Learned estimates of DFT results (not calculations)

According to ML-r²SCAN, HfO₂ covered by GaTa, with 2 O/nm² at the interface (remark: a learned potential made the glass; this method failed a lab check) has a Φ_m,eff of 4.2 eV.
At the ML-r²SCAN level, ZrO₂ covered by AlCr (remark: a learned potential made the glass; this method failed a lab check) shows a Φ_m,eff of 3.7 eV.
According to ML-r²SCAN, HfO₂ covered by Ca₃Cu (remark: a learned potential made the glass; this method failed a lab check) has a Φ_m,eff of 3.3 eV.
At the ML-r²SCAN level, Al₂O₃ covered by largely disordered AlPb (remark: a learned potential made the glass; this method failed a lab check) shows a Φ_m,eff of 3.7 eV.
According to ML-r²SCAN, AgIr on amorphous ZrO2 (remark: a learned potential made the glass; this method failed a lab check) has a Φ_m,eff of 4.1 eV.
At the ML-r²SCAN level, ZrO₂ covered by crystalline HfWC₂ (remark: a learned potential made the glass; this method failed a lab check) shows a Φ_m,eff of 3.9 eV.
According to ML-r²SCAN, TiTa on amorphous HfO2 (remark: a learned potential made the glass; this method failed a lab check) has a Φ_m,eff of 3.6 eV.
According to ML-r²SCAN, Al₂O₃ covered by crystalline Sc, with 4.5 O/nm² at the interface (remark: a learned potential made the glass; this method failed a lab check) has a Φ_m,eff of 3.2 eV.
According to ML-r²SCAN, crystalline In3WN4 on amorphous ZrO2 (remark: a learned potential made the glass; this method failed a lab check) has a Φ_m,eff of 4.0 eV.
At the ML-r²SCAN level, Mn on amorphous Al2O3 (remark: a learned potential made the glass; this method failed a lab check) shows a Φ_m,eff of 4.2 eV.
At the ML-r²SCAN level, HfO₂ covered by crystalline MoPd (remark: a learned potential made the glass; this method failed a lab check) shows a Φ_m,eff of 4.4 eV.
At the ML-r²SCAN level, crystalline NbPt on amorphous HfO2 with 2 O/nm² between them (remark: a learned potential made the glass; this method failed a lab check) shows a Φ_m,eff of 4.3 eV.